At the ML-r2SCAN+rVV10 level, Ba6H4CoN2O4Te3 (space group P2_12_12_1) shows a hole mass of 5.2 m_e.
At the ML-DFT (PBEsol) level, the (10-1) surface plane of Ga3NbB2 (space group Pm) shows a work function of 4.36 eV.
According to ML-r2SCAN meta-GGA, PbP2N4 (space group Ama2) has a shear modulus of 85 GPa.
According to ML-r2SCAN meta-GGA, a neutral vacant O site (Va_O) in whewellite (CaC2O4·H2O) (O-rich limit) has a formation energy of 3.49 eV.
According to ML-r2SCAN meta-GGA, WRuO6 (space group P2_1) has a shear modulus of 63 GPa.
According to ML-HSE06 with spin–orbit coupling, Si0.34375Ge0.65625/ZnS0.8125Te0.1875 on Ge(110) (remark: this method failed a lab check) has an electron barrier from the first layer into the second of 0.03 eV.
According to ML-r2SCAN+rVV10, glassy TaHfOx (Ta:Hf = 87:13) (remark: a learned potential made the glass) has a formation energy of -3.11 eV/atom.
According to ML-r2SCAN+rVV10, Cu(001) on top of anatase-type TiO2(001) (remark: this method failed a lab check) has a work of separation of 1.20 J/m².